SrAl4O7(001)/AgYTe2(100) stack, fit 2 by ML-r2SCAN+rVV10 with HSE06 band edges => valence offset (film less substrate) -3.2 eV
PrOI(001)/CuGaS2(101) stack by ML-r2SCAN+rVV10 with HSE06 band edges (remark: 4f levels left out) => valence offset (film less substrate) -1.1 eV
LiF(100)/CuGaS2(110) stack, fit 2 by ML-r2SCAN+rVV10 with HSE06 band edges => valence offset (film less substrate) -4.8 eV
SiGe(110)/cubic ZnS(100) stack by ML-r2SCAN+rVV10 with HSE06 band edges => valence offset (film less substrate) 1.9 eV
Zr2N2S(0001)/cubic ZrO2(110) stack by ML-r2SCAN+rVV10 with HSE06 band edges => valence offset (film less substrate) 2.0 eV
RbDyO2(0001)/Si(110) stack, fit 3 by ML-r2SCAN+rVV10 with HSE06 band edges (remark: 4f levels left out) => valence offset (film less substrate) -0.3 eV
HfSe2(0001)/LaNbO4(22-1) stack by ML-r2SCAN+rVV10 with HSE06 band edges => valence offset (film less substrate) 2.0 eV
RuAl2(001)/Mg2PN3(100) stack, fit 2 by ML-r2SCAN+rVV10 with HSE06 band edges => valence offset (film less substrate) 2.4 eV
InGa3N4(010) [wurtzite (11-20)]/MgRh2O4(110) stack by ML-r2SCAN+rVV10 with HSE06 band edges => valence offset (film less substrate) 0.0 eV
monoclinic HfO2(111)/InSb(110) stack by ML-r2SCAN+rVV10 with HSE06 band edges => valence offset (film less substrate) -3.5 eV
Fm-3m SrCl2(111) on Cmcm BaZnOS(010) by ML-r2SCAN+rVV10 with HSE06 band edges => valence offset (film less substrate) -2.0 eV
Fm-3m MnSe(100) on R-3m KTbS2(10-14) by ML-r2SCAN+rVV10 with HSE06 band edges (remark: 4f levels left out) => valence offset (film less substrate) 1.6 eV
Ge3N4(10-10)/Ga2AsP(100) [zincblende (110)] stack by ML-r2SCAN+rVV10 with HSE06 band edges => valence offset (film less substrate) -1.2 eV
ε-GaSe(0001)/tetragonal ZrO2(101) stack by ML-r2SCAN+rVV10 with HSE06 band edges => valence offset (film less substrate) 2.6 eV
Bi2Te3(0001)/monoclinic BiVO4(110) stack by ML-r2SCAN+rVV10 with HSE06 band edges => valence offset (film less substrate) 1.2 eV
NdN(100)/LiF(100) stack by ML-r2SCAN+rVV10 with HSE06 band edges (remark: 4f levels left out) => valence offset (film less substrate) 5.8 eV